Properties predicted by machine learning for materials that may not exist (not simulated directly)

Q: What does an ML model of a dielectric-dependent hybrid+SOC give for the junction between CaSnO₃ and SrHf₀.₇₅Ti₀.₂₅O₃, coherently strained to (001)-oriented SrTiO₃ (remark: this method failed a lab check)?
A: The band offset VBM(first layer) − VBM(second layer) is -0.5 eV.

Q: What does ML-r2SCANh give for NaReSiO₆ in P2₁?
A: The electronic contribution to the dielectric constant is 2.8.

Q: What does ML-r2SCAN give for amorphous Al63Mg21Si16 oxide (remark: a learned potential made the glass)?
A: The predicted band gap (tail states included) is 4.1 eV.

Q: What does ML-r2SCAN give for LaPd3Pt2 in P6/mmm?
A: The modulus of elasticity in shear is 58 GPa.

Task: estimate the ML-r2SCAN result for CuHgBeGaTe₄ in I4̄ (temperature: 300).
Answer: mean κ_lat at 300 K with no phonon–isotope scattering (r2SCAN phonon BTE) 3 W m⁻¹ K⁻¹

Task: estimate the ML-r2SCAN result for Y6ZrNi2 in Immm.
Answer: predicted band gap 0.0 eV

Task: estimate the ML-r2SCAN result for YMgGaSn in Pmmm.
Answer: K0 61 GPa

Q: What does ML-r2SCAN+rVV10 give for amorphous In79Mg12La9 oxide (remark: a learned potential made the glass)?
A: The ρ is 6.5 g/cm^3.

Q: What does ML-r2SCAN+rVV10 give for NiAl(110) on MoN(10−11) (δ-MoN structure) (remark: this method failed a lab check)?
A: The interfacial work of separation is 3.0 J/m².

Task: estimate the ML-DD-r2SCANH with spin-orbit coupling result for Cd3MgSe4 in I-42m.
Answer: predicted band gap 2.4 eV

Q: What does ML-r2SCAN with HSE06's shift give for amorphous Ti43Te41Nb12Bi4 oxide (remark: a learned potential made the glass; this method failed a lab check)?
A: The predicted Tauc bandgap Eg is 3.7 eV.

Q: What does ML-r2SCAN, quasi-harmonic to first order give for Mg₃AgGa₄ in Immm?
A: The direction-averaged linear expansion coefficient αL(300 K) computed with the r2SCAN functional is 21 ppm/K.

Q: What does ML-r2SCAN give for a dilute Rh solute in V in P63/mmc?
A: The solution energy relative to the elemental solute is -1.3 eV.

Task: estimate the ML-HSE06 result for the (100) face of Ho₂Te₃ in C2/m (from the bulk band edges) (remark: 4f levels left out).
Answer: E_vac − E_VBM 5.4 eV

Q: What does ML-r2SCAN+U+rVV10 give for the (011) face of Zn(NO₃)₂ in P2₁/c?
A: The surface formation energy is 0.4 J/m².

Q: What does ML-r2SCAN give for the (101) face of SrV₂O₆ in Pnma?
A: The E_vac − E_VBM is 6.8 eV.